Estimated by a model fitted to DFT

Task: estimate the estimated HSE06 result for a complex of substitutional Na on the Hf sublattice and Sn on the Hf site in m-HfO2 (remark: shallow levels aren't counted).
Answer: -1/-3 thermodynamic level (from VBM) 1.73 eV

Task: estimate the surrogate HSE06 result for interstitial Be next to interstitial Li in wurtzite GaN (P63mc) (remark: shallow levels aren't counted).
Answer: E(+3/+1) − E_VBM 2.88 eV

Task: estimate the ML-estimated HSE06 result for the La_Zr-Zn_Zr pair in Hf0.5Zr0.5O2 in hafnia's polar orthorhombic form, with Hf and Zr in alternate (001) planes (remark: shallow levels aren't counted).
Answer: E(+1/0) − E_VBM 0.55 eV

Task: estimate the ML-HSE06 result for one Ga atom in place of a host Al atom immediately neighbouring the Fe-on-Al substitution in alpha-Al2O3 (remark: shallow levels aren't counted).
Answer: -2/-3 ionization level above the VBM 7.99 eV

Q: What does ML-HSE06 give for the Ba_Zr-Mn_i pair in monoclinic ZrO2 (remark: shallow levels aren't counted)?
A: The energy of the 0/-1 transition above the valence band top is 3.16 eV.

Task: estimate the estimated HSE06 result for the C_Si-Cu_i complex in 4H-SiC (P63mc) (remark: shallow levels aren't counted).
Answer: (+1/0) level measured from the valence band maximum 1.96 eV

Task: estimate the ML-estimated HSE06 result for Zn on Si's site next to interstitial N in diamond cubic Si (Fd-3m) (remark: shallow levels aren't counted).
Answer: position of the 0/-1 level above the VBM 0.48 eV